Properties predicted by machine learning for materials that may not exist (not simulated directly):

We ran ML-HSE06 with spin–orbit coupling on Zn0.5Cd0.5S0.375Se0.625/Ge on GaAs0.3125P0.6875(110) (remark: this method failed a lab check) and found that its valence band offset ΔEv (positive if lower in Ge) is -1.60 eV.
When the In0.875Al0.125As0.8125Sb0.1875/In0.125Al0.5625Ga0.3125Sb heterojunction on InP(110) is calculated with ML-HSE06 with spin–orbit coupling (remark: this method failed a lab check), the valence band offset ΔEv (positive if lower in In0.125Al0.5625Ga0.3125Sb) is -0.38 eV.